{"compound": "K2NaLaSb2", "space_group": "Ibam", "method": "ML-r²SCAN+rVV10", "cohesive energy including spin-orbit coupling [eV/atom]": 2.95}
{"compound": "Ca3Hf5N8", "space_group": "R-3m", "method": "ML-r2SCAN meta-GGA", "interband imaginary permittivity ε″ at 1.25 eV": 0.74}